## Ca2Ir4GaAs3 [P-4m2]
ML-r2SCAN results
E_coh: 5.13 eV per atom

## MgTiTeO6 [Pnc2]
ML-r2SCAN results
E_coh: 5.13 eV per atom

## Mg5NiMn6 [Immm]
ML-r2SCAN results
E_coh: 2.74 eV per atom

## Ba3Al12SiGeS24 [P63]
ML-r2SCAN results
E_coh: 4.57 eV per atom

## CrV2Te4 [C2/m]
ML-r2SCAN results
E_coh: 3.65 eV per atom

## Mg2FeIr6Ru3 [P4/mmm]
ML-r2SCAN results
E_coh: 5.90 eV per atom

## La2Zr3Cu2Ag [C2/c]
ML-r2SCAN results
E_coh: 4.50 eV per atom

## Ag2CaSnSe2Te2 [C2]
ML-r2SCAN results
E_coh: 3.22 eV per atom

## SrSnN2 [R-3m]
ML-r2SCAN+rVV10 results
E_coh: 4.25 eV per atom

## Li3SiTe3 [C2/m]
ML-r2SCAN+rVV10 results
E_coh: 3.21 eV per atom

## BaMo3Se3 [P63/m]
ML-r2SCAN results
E_coh: 4.84 eV per atom

## ThZr3Ta4Ge8 [P4/mmm]
ML-r2SCAN+rVV10 results
E_coh: 6.29 eV per atom

## AuSb2Te [Pmmm]
ML-r2SCAN results
E_coh: 2.76 eV per atom

## C6H6LaNO8Se [P-1]
ML-r2SCAN+rVV10 results
E_coh: 5.12 eV per atom

## Ca2PtAuIn4 [Amm2]
ML-r2SCAN results
E_coh: 3.58 eV per atom

## Ca2Pt2Zn [C2/c]
ML-r2SCAN results
E_coh: 4.32 eV per atom

## Ba2NiScAsO3 [P4/nmm]
ML-r2SCAN+rVV10 results
E_coh: 5.74 eV per atom

## Mg16Fe7CO40 [Cm]
ML-r2SCAN results
E_coh: 4.82 eV per atom

## TiV5Mo6 [Immm]
ML-r2SCAN results
E_coh: 5.28 eV per atom

## Ca3Zn3Ga8 [Immm]
ML-r2SCAN results
E_coh: 2.78 eV per atom

## MgB2Al [P4/mmm]
ML-r2SCAN results
E_coh: 4.43 eV per atom

## Hf5La2 [P-3m1]
ML-r2SCAN results
E_coh: 5.56 eV per atom

## Ba8Sc [I-42m]
ML-r2SCAN results
E_coh: 2.14 eV per atom

## Ca3La2O6 [P21/c]
ML-r2SCAN results
E_coh: 6.16 eV per atom